Task: estimate the ML-DFT (r2SCAN) result for Ca2Ag3Hg3F13 in P213.
Answer: distance to the next conduction band 1.55 eV

Q: What does ML-r2SCAN+rVV10 give for NaHg3Cl7 in P21212?
A: The distance to the next conduction band is 0.68 eV.

Task: estimate the ML-r2SCAN+rVV10 result for NbVTe₂Cl₆O₂F₈ in Cm, monoclinic.
Answer: distance to the next conduction band 0.04 eV

Task: estimate the ML-r2SCAN+rVV10 result for ordered KMg₂Zn₀.₈Cd₁.₂Sb₃ in P1̄, triclinic.
Answer: distance to the next conduction band 0.23 eV